1. TaLaY₂Ru [P4/mmm, No. 123]: ML-r²SCAN smallest intraband plasma frequency 3.19 eV